Surrogate-model predictions

crystal & symmetry & case & functional & result \\
\hline
HfO2 & Pca21 & single Nb atom replacing Hf directly beside a single Ca atom replacing Hf & ML-estimated HSE06 & binding energy (positive if they attract) (Fermi level at the conduction band's bottom) -1.02 eV \\
diamond cubic Si & Fd-3m & Ag on Si's site next to interstitial O & surrogate HSE06 & binding energy of the 0 complex 0.5 eV \\